Co3Ti2NpCs3S9 (Pnc2) by ML-r2SCAN+rVV10 shifted to the HSE06 gap -> direct absorption coefficient at 589 nm 10.8 per μm
BiSrO2Br (Cmcm) by ML-r2SCAN shifted to the HSE06 gap -> direct absorption coefficient at 589 nm 0.0 per μm
SnCu2Ba2F12 (P-1) by ML-r2SCAN+U shifted to the HSE06 gap -> direct absorption coefficient at 589 nm 0.0 per μm
BiIn7V8O28 (C2) by ML-r2SCAN shifted to the HSE06 gap -> direct absorption coefficient at 589 nm 0.2 per μm